C₆H₈CuN₁₀O₂ (P2₁/c) | ML-r2SCAN+rVV10 shifted to the HSE06 gap | onset of direct absorption at 1 per μm 4.31 eV